{"formula": "Pd2NiAs6", "sg": "P-31m, no. 162", "xc": "ML-r2SCAN+rVV10", "estimated band gap [eV]": 0.00}
{"formula": "Sc2YCs3Te6(2 0 1) surface", "sg": "C2/m, no. 12", "xc": "ML-r2SCAN+rVV10", "ionization potential [eV]": 3.95}
{"formula": "Cu2HgSiO2S2", "sg": "Fmm2", "case": "O vacancy, in the growth that favours it most", "xc": "ML-r2SCAN with HSE06 band edges", "remark": "further charges may be stable", "formation energy with Fermi level in mid gap [eV]": 1.63}
{"formula": "AuSc2HfMg2", "sg": "P4/mmm, no. 123", "xc": "ML-r2SCAN meta-GGA", "resistivity at 300 K [μΩ cm]": 38.7}
{"formula": "ZnO(11-20) [P6_3mc] contacted by MoO2(100) [P2_1/c]", "xc": "ML-r2SCAN+rVV10 with HSE06 band edges", "remark": "this method failed a lab check", "electron barrier [eV]": 0.00}
{"formula": "LaGaO3/PbSnO3 interface, coherently strained to (001)-oriented BiGa0.75In0.25O3", "xc": "an ML model of a dielectric-dependent hybrid+SOC", "remark": "this method failed a lab check", "hole barrier from the first layer into the second [eV]": -0.64}
{"formula": "PtWO4", "sg": "I4_1md, no. 109", "xc": "ML-r2SCAN+U", "formation energy [eV/atom]": -1.50}
{"formula": "amorphous Al0.9Ta0.1O1.6/Ge7Sn", "xc": "ML-r2SCAN with hybrid band edges", "remark": "a learned potential made the glass; this method failed a lab check", "electron barrier [eV]": 3.20}